Machine-learning estimates, not calculations

According to ML-HSE06, the Sc_Si-W_C complex in 4H-SiC (P63mc) has a pair binding energy at total charge 0 of 1.13 eV.

At the ML-r2SCAN level, F on Te moving with a neighbouring V_Te carrying total charge +3 in CdTe (F-43m) (zinc-blende) shows an activation energy for migration of 1.1 eV.

According to ML-predicted HSE06, I on O's site next to interstitial Cu in monoclinic HfO2 has a binding energy, neutral complex from neutral partners of 1.59 eV.

At the ML-HSE06 level, silicon on the carbon site paired with a nitrogen atom at an interstitial site in diamond (C) shows a binding energy at E_F = mid-gap of 0.29 eV.

According to surrogate HSE06, I hopping via vacancies in ZnSe (F-43m) (zinc-blende, on Se's site, paired with a vacancy of Se, charge +3) has a migration barrier of 1.57 eV.

At the ML-HSE06 level, vacancy-assisted Ag on Al sites (with V_Al) in charge state -4 in α-Al2O3 shows a migration energy of 2.34 eV.

According to ML-HSE06, a Ta atom occupying a Si site paired with a Li atom at an interstitial site in β-Si3N4 (P63/m) has a Fermi-level-dependent binding energy at the valence band's top of -0.39 eV.

According to ML-estimated HSE06, the Na_i-Na_i complex in diamond cubic Si (remark: shallow levels aren't counted) has a ε(+2/0) above the valence band maximum of 0.98 eV.

According to ML-predicted HSE06, a vacancy of Ga next to a vacancy of Ga in wurtzite GaN (remark: shallow levels aren't counted) has a transition level above valence band (-2/-3) of 2.5 eV.

According to ML-estimated HSE06, a nearest-neighbor pair of substitutional Ni on the Ti sublattice and Hf on the Ti site in anatase TiO2 has a binding energy (attraction positive) for Hf_Ti(0) + Ni_Ti(0) + h⁺ → Hf_Ti–Ni_Ti(+1) of 0.18 eV.

According to ML-HSE06, a single Ca atom replacing In in the first coordination shell of Hf at a site normally held by In in bixbyite In2O3 has a binding energy (positive if they attract) (Ca_In(0) + Hf_In(+1) → Ca_In–Hf_In(+1)) of 0.25 eV.

According to ML-predicted HSE06, In in interstitial configuration, q = +1 in wurtzite BeO has a migration energy of 1.07 eV.

According to surrogate HSE06, the Sn_Al-Zr_Al complex in wurtzite AlN has a defect-pair binding energy for Sn_Al(-1) + Zr_Al(+1) → Sn_Al–Zr_Al(0) of 1.19 eV.

At the ML-r2SCAN level, S hopping via vacancies in TiC (Fm-3m) (rock-salt, on Ti's site, paired with a vacancy of Ti) shows a migration barrier of 5.02 eV.

According to ML-predicted HSE06, the Re_Mo-Na_i pair in bulk 2H-MoS2 (remark: shallow levels aren't counted) has a distance of the +2/+1 level below the conduction band of 0.86 eV.

According to ML-HSE06, a complex of the Sc_Ge substitutional defect and P substituting for O at nearest-neighbour separation in α-quartz GeO2 (remark: shallow levels aren't counted) has a transition level above valence band (+2/+1) of 2.63 eV.

According to ML-predicted HSE06, the Li interstitial next to a single La atom replacing Zr in monoclinic ZrO2 (remark: shallow levels aren't counted) has a transition level below conduction band (+1/0) of 4.61 eV.

At the ML-predicted HSE06 level, substitutional Si on the Sn site immediately neighbouring Na at a site normally held by Sn in rutile SnO2 (remark: shallow levels aren't counted) shows a transition level above valence band (+1/0) of 0.53 eV.

At the ML-predicted HSE06 level, the 1NN complex of one Be atom in place of a host Si atom with a vacancy left by a missing O atom in α-quartz SiO2 shows a binding energy (positive if they attract) (Fermi level at the valence band's top) of 2.17 eV.

According to ML-estimated HSE06, a complex of Ge in place of one Zn atom and a vacancy on the O site in zincite (ZnO) has a binding energy of the complex formed via Ge_Zn(+2) + v_O(0) → Ge_Zn–v_O(+2) of 0.43 eV.

According to surrogate r2SCAN, the +3 state of the Br_O-V_O pair in Ga2O3 (C2/m) (β-phase) has a hopping barrier for long-range diffusion of 2.06 eV.

According to surrogate r2SCAN, the +3 state of Al on interstitial sites in ZnTe (zinc-blende) has a kinetic barrier to long-range diffusion of 1.19 eV.

At the estimated r2SCAN level, the 0 state of Mn(i) in SnO (P4/nmm) (tetragonal) shows a kinetic barrier to long-range diffusion of 0.61 eV.

At the ML-predicted r2SCAN level, the +2 state of Se(i) in rock-salt MgO shows a rate-limiting migration barrier of 0.97 eV.

According to ML-estimated HSE06, Ta occupying one Ga site immediately neighbouring Nb occupying one In site in InGaZnO4 (P2/m) (an ordered alloy) has a complex binding energy with E_F at mid-gap of -0.83 eV.

At the ML-HSE06 level, Cl at an interstitial site adjacent to substitutional Cu on the B site in h-BN shows a fixed-charge binding energy (q = +1) of 1.44 eV.

According to ML-predicted r2SCAN, Pt-site La with an adjacent Pt vacancy in Pt (fcc) has a kinetic barrier to long-range diffusion of 1.77 eV.

At the ML-HSE06 level, a nearest-neighbor pair of a nitrogen atom at an interstitial site and cadmium on the zirconium site in HfZrO4 (Pc) (an ordered alloy) shows a binding energy for E_F pinned at the host's own trapped hole's level of 1.07 eV.

At the ML-estimated HSE06 level, the La_Si substitutional defect in the first coordination shell of a single F interstitial in hafnon (HfSiO4) shows a binding energy of the pair in charge state 0 of 1.69 eV.

At the estimated HSE06 level, C on Ga's site next to interstitial Cr in zinc-blende GaAs shows a binding energy with pair and constituents neutral of 1.15 eV.

At the ML-estimated r2SCAN level, Sn migration by the interstitial mechanism in GaP (F-43m) (zinc-blende, charge 0) shows a migration energy of 0.88 eV.

According to ML-estimated r2SCAN, the interstitial Ta atom, q = 0 in orthorhombic Si2N2O has a rate-limiting migration barrier of 0.89 eV.